Estimated by a model fitted to DFT

When the P_O-Si_Al pair in alpha-Al2O3 is calculated with ML-predicted HSE06 (remark: shallow levels aren't counted), the distance of the 0/-2 level below the conduction band is 0.98 eV.
When the nearest-neighbour configuration of Ti occupying one C site and substitutional As on the Si site in 4H-SiC is calculated with ML-estimated HSE06, the charge-conserving binding energy for As_Si(+1) + Ti_C(-1) → As_Si–Ti_C(0) is 1.34 eV.
When a complex of P in place of one Si atom and interstitial Na in silicon is calculated with ML-predicted HSE06, the binding energy (positive if they attract) (P_Si(+1) + Na_i(+1) + 2 e⁻ → P_Si–Na_i(0)) is 0.07 eV.
We ran ML-HSE06 on a W atom occupying a Hf site paired with interstitial Mn in monoclinic HfO2 and found that its binding energy (attraction positive) for W_Hf(+2) + Mn_i(+2) → W_Hf–Mn_i(+4) is -0.61 eV.
When substitutional niobium on the zirconium sublattice beside boron in place of one zirconium atom in monoclinic ZrO2 in P21/c is calculated with estimated HSE06, the energy gain upon B_Zr(-1) + Nb_Zr(-1) → B_Zr–Nb_Zr(-2) is 0.06 eV.
When La occupying one Hf site in the first coordination shell of Ag occupying one Zr site in HfZrO4 in Pc (an ordered alloy) is calculated with estimated HSE06 (remark: shallow levels aren't counted), the energy of the 0/-1 transition below the conduction band bottom is 4.63 eV.
We ran ML-estimated HSE06 on C at a site normally held by O as a nearest neighbour of an interstitial O atom in cubic Y2O3 in Ia-3 (remark: shallow levels aren't counted) and found that its thermodynamic charge transition level (+2/0) from the valence band is 3.58 eV.
We ran ML-estimated HSE06 on the O_N-Ti_Ga pair in wurtzite GaN and found that its binding energy for all-neutral constituents is 0.24 eV.